# ML estimates for known or invented materials

1. Zn8TeS4O3 [I-42d], (102) surface: ML-r2SCAN ionization energy 6.01 eV
2. (100)-oriented Sr5H5N3O3 surface [C2/c]: ML-r²SCAN+rVV10 ionization energy 3.45 eV